ML-r²SCAN with HSE06's shift gives amorphous Si73Hf27 oxynitride with 66% N (remark: a learned potential made the glass; this method failed a lab check) a predicted Tauc bandgap E$_g$ of 3.9 eV. ML-r²SCAN with HSE06's shift gives 78.5SnO$_2$·7.5Al$_2$O$_3$·14WO$_3$ glass (remark: a learned potential made the glass; this method failed a lab check) a predicted Tauc bandgap E$_g$ of 3.2 eV. ML-r²SCAN with HSE06's shift gives Sn$_{16}$Sb$_{25}$Te$_{23}$S$_{36}$ glass (remark: a learned potential made the glass; this method failed a lab check) a predicted Tauc bandgap E$_g$ of 0.9 eV. ML-r²SCAN with HSE06's shift gives amorphous Zr63Si37 oxide (remark: a learned potential made the glass; this method failed a lab check) a predicted Tauc bandgap E$_g$ of 5.4 eV. ML-r²SCAN with HSE06's shift predicts that 36.5Al$_2$O$_3$·54HfO$_2$·9.5Y$_2$O$_3$ glass (remark: a learned potential made the glass; this method failed a lab check) has a predicted Tauc bandgap E$_g$ of 5.8 eV. ML-r²SCAN with HSE06's shift gives amorphous Al oxynitride with 25% N (remark: a learned potential made the glass; this method failed a lab check) a predicted Tauc bandgap E$_g$ of 4.6 eV. ML-r²SCAN with HSE06's shift gives Ge$_{29}$Te$_{25}$Se$_{46}$ glass (remark: a learned potential made the glass; this method failed a lab check) a predicted Tauc bandgap E$_g$ of 1.1 eV. ML-r²SCAN with HSE06's shift predicts that 41.5HfO$_2$·36.6ZrO$_2$·12.8Nb$_2$O$_5$·9.1Al$_2$O$_3$ glass (remark: a learned potential made the glass; this method failed a lab check) has a predicted Tauc bandgap E$_g$ of 4.5 eV. ML-r²SCAN with HSE06's shift gives As$_{51}$Se$_{20}$S$_{29}$ glass (remark: a learned potential made the glass; this method failed a lab check) a predicted Tauc bandgap E$_g$ of 1.6 eV. ML-r²SCAN with HSE06's shift gives Sc$_{0.74}$Si$_{0.26}$O$_{1.442}$N$_{0.125}$ glass (remark: a learned potential made the glass; this method failed a lab check) a predicted Tauc bandgap E$_g$ of 4.9 eV. ML-r²SCAN with HSE06's shift predicts that amorphous As25In4Se71 (remark: a learned potential made the glass; this method failed a lab check) has a predicted Tauc bandgap E$_g$ of 1.5 eV. ML-r²SCAN with HSE06's shift predicts that Ga$_{30}$Ta$_{26}$Te$_{44}$ glass (remark: a learned potential made the glass; this method failed a lab check) has a predicted Tauc bandgap E$_g$ of 1.4 eV. ML-r²SCAN with HSE06's shift gives amorphous Zn41In37W22 oxide (remark: a learned potential made the glass; this method failed a lab check) a predicted Tauc bandgap E$_g$ of 3.4 eV. ML-r²SCAN with HSE06's shift gives Si$_{0.74}$Sn$_{0.26}$O$_{1.479}$N$_{0.347}$ glass (remark: a learned potential made the glass; this method failed a lab check) a predicted Tauc bandgap E$_g$ of 4.0 eV. ML-r²SCAN with HSE06's shift predicts that amorphous Si86Co8Hf6 oxide (remark: a learned potential made the glass; this method failed a lab check) has a predicted Tauc bandgap E$_g$ of 5.6 eV. ML-r²SCAN with HSE06's shift predicts that 58TiO$_2$·30SiO$_2$·12HfO$_2$ glass (remark: a learned potential made the glass; this method failed a lab check) has a predicted Tauc bandgap E$_g$ of 4.3 eV. ML-r²SCAN with HSE06's shift predicts that 50Ta$_2$O$_5$·25Nb$_2$O$_5$·25La$_2$O$_3$ glass (remark: a learned potential made the glass; this method failed a lab check) has a predicted Tauc bandgap E$_g$ of 4.6 eV. ML-r²SCAN with HSE06's shift gives B$_{0.44}$Si$_{0.34}$Zr$_{0.22}$O$_{0.764}$N$_{0.677}$ glass (remark: a learned potential made the glass; this method failed a lab check) a predicted Tauc bandgap E$_g$ of 3.8 eV. ML-r²SCAN with HSE06's shift gives Sn$_8$Si$_{12}$Se$_{80}$ glass (remark: a learned potential made the glass; this method failed a lab check) a predicted Tauc bandgap E$_g$ of 1.4 eV. ML-r²SCAN with HSE06's shift predicts that 58ZrO$_2$·42PbO glass (remark: a learned potential made the glass; this method failed a lab check) has a predicted Tauc bandgap E$_g$ of 3.3 eV. ML-r²SCAN with HSE06's shift gives amorphous Al69Si25P6 oxide (remark: a learned potential made the glass; this method failed a lab check) a predicted Tauc bandgap E$_g$ of 6.1 eV. ML-r²SCAN with HSE06's shift gives 83.5Nb$_2$O$_5$·16.5SiO$_2$ glass (remark: a learned potential made the glass; this method failed a lab check) a predicted Tauc bandgap E$_g$ of 4.2 eV. ML-r²SCAN with HSE06's shift predicts that amorphous Ge47Ni45Zr8 oxide (remark: a learned potential made the glass; this method failed a lab check) has a predicted Tauc bandgap E$_g$ of 4.3 eV. ML-r²SCAN with HSE06's shift gives amorphous As42Te26Si19S13 (remark: a learned potential made the glass; this method failed a lab check) a predicted Tauc bandgap E$_g$ of 1.1 eV. ML-r²SCAN with HSE06's shift gives Mg$_5$Ge$_{22}$Te$_{25}$Se$_{48}$ glass (remark: a learned potential made the glass; this method failed a lab check) a predicted Tauc bandgap E$_g$ of 1.2 eV. ML-r²SCAN with HSE06's shift predicts that amorphous Ti57Hf43 oxide (remark: a learned potential made the glass; this method failed a lab check) has a predicted Tauc bandgap E$_g$ of 4.1 eV. ML-r²SCAN with HSE06's shift predicts that amorphous Sb47Zn11S42 (remark: a learned potential made the glass; this method failed a lab check) has a predicted Tauc bandgap E$_g$ of 0.7 eV. ML-r²SCAN with HSE06's shift gives 48.9Al$_2$O$_3$·32.1SrO·15.3SiO$_2$·3.8Y$_2$O$_3$ glass (remark: a learned potential made the glass; this method failed a lab check) a predicted Tauc bandgap E$_g$ of 5.6 eV. ML-r²SCAN with HSE06's shift gives 83.4SiO$_2$·7Y$_2$O$_3$·9.6ZrO$_2$ glass (remark: a learned potential made the glass; this method failed a lab check) a predicted Tauc bandgap E$_g$ of 6.1 eV. ML-r²SCAN with HSE06's shift predicts that 86.2SiO$_2$·8.3B$_2$O$_3$·2.2La$_2$O$_3$·3.3ZnO glass (remark: a learned potential made the glass; this method failed a lab check) has a predicted Tauc bandgap E$_g$ of 7.0 eV. ML-r²SCAN with HSE06's shift gives Ge$_{27}$Si$_5$Se$_{36}$S$_{32}$ glass (remark: a learned potential made the glass; this method failed a lab check) a predicted Tauc bandgap E$_g$ of 1.8 eV. ML-r²SCAN with HSE06's shift gives Hf$_{0.69}$La$_{0.19}$B$_{0.07}$Al$_{0.05}$O$_{0.903}$N$_{0.628}$ glass (remark: a learned potential made the glass; this method failed a lab check) a predicted Tauc bandgap E$_g$ of 3.5 eV.